Estimated by a model fitted to DFT

crystal & space group & system & theory & remark & result \\
\hline
InGaZnO$_{4}$ & P2/m & interstitial In adjacent to La on the Zn site, an ordered alloy & estimated HSE06 hybrid DFT & - & pairing energy (neutral defects, positive means attraction) -0.07 eV \\
zircon-type HfSiO$_{4}$ & - & Hf vacancy defect adjacent to La on the Si site & ML-estimated HSE06 hybrid DFT & - & pairing energy (La$_{\mathrm{Si}}$[1−] + Vac$_{\mathrm{Hf}}$[2−] → (La$_{\mathrm{Si}}$–Vac$_{\mathrm{Hf}}$)[3−], positive means attraction) 1.8 eV \\
4H-SiC & - & Si-vacancy-assisted migration of Si-site Hf, 1- charge state & estimated r2SCAN meta-GGA & - & migration barrier 3.84 eV \\
HfZrO$_{4}$ & Pc & interstitial Mn atom adjacent to B on the Zr site, an ordered alloy & ML-HSE06 hybrid DFT & - & pairing energy (B$_{\mathrm{Zr}}$[1−] + Mn$_{\mathrm{i}}$[1+] → (B$_{\mathrm{Zr}}$–Mn$_{\mathrm{i}}$)[0], positive means attraction) 1.91 eV \\
alpha-quartz SiO2 & P3221 & vacancy of O next to interstitial Li & surrogate HSE06 hybrid DFT & - & pairing energy (p-type limit, E$_{F}$ = E$_{v}$, positive means attraction) -1.63 eV \\
o-HfO$_{2}$ & Pca2$_{1}$ & interstitial Fe atom adjacent to Li on the Hf site & surrogate HSE06 hybrid DFT & shallow levels aren't counted & (3+/2+) defect level above the top of the valence band 0.8 eV \\
alpha-GaN & - & Cu on the Ga site adjacent to C on the Ga site & ML-estimated HSE06 hybrid DFT & shallow levels aren't counted & (1+/0) defect level above the top of the valence band 0.68 eV \\
sphalerite ZnSe & - & interstitial Co atom adjacent to Cl on the Se site & ML-predicted HSE06 hybrid DFT & - & pairing energy (p-type limit, E$_{F}$ = E$_{v}$, positive means attraction) -0.7 eV \\
α-Al2O3 & R-3c & Ca on Al's site next to Se on O's site & ML-HSE06 hybrid DFT & shallow levels aren't counted & (2+/1+) defect level above the top of the valence band 1.27 eV \\
wurtzite AlN & P63mc & Se on N's site next to a vacancy of Al & surrogate HSE06 hybrid DFT & shallow levels aren't counted & (3+/2+) defect level above the top of the valence band 0.07 eV \\
GaSb & F-43m & Ni migration by the vacancy mechanism, zinc-blende, on Ga's site, paired with a vacancy of Ga, charge 0 & ML-estimated r2SCAN meta-GGA & - & migration barrier 1.45 eV \\
zinc-blende CdTe & - & migration of the Si interstitial, 4+ charge state & estimated r2SCAN meta-GGA & - & migration barrier 1.3 eV \\
cubic ZnTe & - & interstitial Ni atom adjacent to Zr on the Zn site & ML-predicted HSE06 hybrid DFT & - & pairing energy (Zr$_{\mathrm{Zn}}$[0] + Ni$_{\mathrm{i}}$[0] → (Zr$_{\mathrm{Zn}}$–Ni$_{\mathrm{i}}$)[0], positive means attraction) 0.32 eV \\
C & Fd-3m & As on C's site next to interstitial Cl & ML-HSE06 hybrid DFT & shallow levels aren't counted & (1+/0) defect level above the top of the valence band 2.87 eV \\
tungstenite (WS$_{2}$) & P6$_{3}$/mmc & O on the S site adjacent to Fe on the W site & surrogate HSE06 hybrid DFT & - & pairing energy (Fe$_{\mathrm{W}}$[2−] + O$_{\mathrm{S}}$[0] → (Fe$_{\mathrm{W}}$–O$_{\mathrm{S}}$)[2−], positive means attraction) 0.05 eV \\
hexagonal La$_{2}$O$_{3}$ & P-3m1 & Sc on the La site adjacent to B on the La site & estimated HSE06 hybrid DFT & - & pairing energy (B$_{\mathrm{La}}$[2−] + Sc$_{\mathrm{La}}$[0] → (B$_{\mathrm{La}}$–Sc$_{\mathrm{La}}$)[2−], positive means attraction) 0.3 eV \\